Machine-learning estimates, not calculations

Compound & Space group & Case & Functional & Remark & Result \\
\hline
orthorhombic Si2N2O & - & complex of N replacing an O atom and a Nb atom occupying a Si site & ML-predicted HSE06 & shallow levels aren't counted & transition level for 0/-1 relative to the VBM 4.61 eV \\
GaAs & F-43m & interstitial W carrying total charge +3, zinc-blende & estimated r2SCAN & - & kinetic barrier to long-range diffusion 1.63 eV \\
rutile SnO2 & P42/mnm & lutetium atom occupying a tin site beside gallium at a tin site & surrogate HSE06 & - & complex binding energy for total charge -2 -0.3 eV \\
monoclinic ZrO2 & - & Sc on Zr's site next to interstitial O & ML-predicted HSE06 & - & charge-neutral pair binding energy 0.9 eV \\